Values estimated by a neural network for known or invented materials (not calculations).

YBa$_2$B$_2$AsS$_9$ [P1, triclinic]; ML-HSE; predicted bandgap 2.54 eV